Estimates for ideal, clean interfaces

Task: estimate the ML-r2SCAN+rVV10 result for cubic TiRu(111)/hexagonal TiB2(0001).
Answer: work per unit area to separate the interface into two free surfaces 5.23 J/m2

Task: estimate the ML-r2SCAN+rVV10 result for rhombohedral Zr3O(0001)/cubic Si(111) (remark: this method failed a lab check: work of separation).
Answer: work per unit area to separate the interface into two free surfaces 3.71 J/m2

Q: What does ML-r2SCAN+rVV10 give for CaCu5-type ThIr5(11-21)/trigonal Ti3O(0001)?
A: The work per unit area to separate the interface into two free surfaces is 5.7 J/m2.

Q: What does ML-r2SCAN+rVV10 give for hexagonal Hf5Si3(10-11)/cubic SrTl(110)?
A: The work per unit area to separate the interface into two free surfaces is 1.82 J/m2.

Q: What does ML-r2SCAN+rVV10 give for hexagonal CuS(0001)/cubic ScAl3(111)?
A: The work per unit area to separate the interface into two free surfaces is 1.93 J/m2.

Q: What does ML-r2SCAN+rVV10 give for 413 MAX phase AlTi4N3(0001)/L21 Co2FeGa(100)?
A: The work per unit area to separate the interface into two free surfaces is 4.77 J/m2.

Task: estimate the ML-r2SCAN+rVV10 result for rhombohedral LiPb(11-20)/rhombohedral Bi4Te3(10-11) (remark: this method failed a lab check: work of separation).
Answer: work per unit area to separate the interface into two free surfaces 0.72 J/m2

Task: estimate the ML-r2SCAN+rVV10 result for CsCl-type HoHg(110)/spinel MgSc2S4(110) (remark: this method failed a lab check: work of separation).
Answer: work per unit area to separate the interface into two free surfaces 1.59 J/m2

Q: What does ML-r2SCAN+rVV10 give for mullite-type Bi2Al4O9(010)/tetragonal ZnF2(100)?
A: The work per unit area to separate the interface into two free surfaces is 0.51 J/m2.

Q: What does ML-r2SCAN+rVV10 give for orthorhombic Ca2Ge(100)/cubic SrTe(100)?
A: The work per unit area to separate the interface into two free surfaces is 0.74 J/m2.

Task: estimate the ML-r2SCAN+rVV10 result for orthorhombic PtGe(001)/trigonal SrMg2Sb2(0001) (remark: this method failed a lab check: work of separation).
Answer: work per unit area to separate the interface into two free surfaces 1.18 J/m2

Q: What does ML-r2SCAN+rVV10 give for L21 Co2MnSn(100)/hexagonal perovskite Ba5Nb4O15(0001) (remark: this method failed a lab check: work of separation)?
A: The work per unit area to separate the interface into two free surfaces is 1.24 J/m2.

Task: estimate the ML-r2SCAN+rVV10 result for hexagonal NbAu2(11-20)/hexagonal Hf5Ge3(0001).
Answer: work per unit area to separate the interface into two free surfaces 3.51 J/m2

Task: estimate the ML-r2SCAN+rVV10 result for sulvanite-type Cu3VSe4(100)/NaCl-type NaH(100).
Answer: work per unit area to separate the interface into two free surfaces 0.81 J/m2

Q: What does ML-r2SCAN+rVV10 give for tetragonal Ta2Ni(110)/CsCl-type LiTl(110)?
A: The work per unit area to separate the interface into two free surfaces is 2.48 J/m2.

Task: estimate the ML-r2SCAN+rVV10 result for cubic Fe(111)/trigonal Ta2C(0001).
Answer: work per unit area to separate the interface into two free surfaces 4.58 J/m2

Q: What does ML-r2SCAN+rVV10 give for cubic GeTe(100)/cubic PbS(111)?
A: The work per unit area to separate the interface into two free surfaces is 0.3 J/m2.

Task: estimate the ML-r2SCAN+rVV10 result for cubic ScS(100)/L21 Co2FeAl(100).
Answer: work per unit area to separate the interface into two free surfaces 2.26 J/m2

Q: What does ML-r2SCAN+rVV10 give for tetragonal MgF2(101)/tetragonal ZnF2(101)?
A: The work per unit area to separate the interface into two free surfaces is 1.83 J/m2.

Q: What does ML-r2SCAN+rVV10 give for α-Al(100)/orthorhombic AlInN2(100) [wurtzite (11-20)] (remark: this method failed a lab check: work of separation)?
A: The work per unit area to separate the interface into two free surfaces is 2.46 J/m2.

Task: estimate the ML-r2SCAN+rVV10 result for hexagonal AuSn(10-10)/fcc Co(111).
Answer: work per unit area to separate the interface into two free surfaces 2.35 J/m2

Q: What does ML-r2SCAN+rVV10 give for orthorhombic CoGe2(201)/rhombohedral Ba3As2O8(01-12) (remark: this method failed a lab check: work of separation)?
A: The work per unit area to separate the interface into two free surfaces is 0.59 J/m2.

Task: estimate the ML-r2SCAN+rVV10 result for Fm-3m ZrC(100) on Pm-3m YPt3(100).
Answer: work per unit area to separate the interface into two free surfaces 3.46 J/m2

Task: estimate the ML-r2SCAN+rVV10 result for cubic CoSi2(111)/hexagonal Ti(0001).
Answer: work per unit area to separate the interface into two free surfaces 4.41 J/m2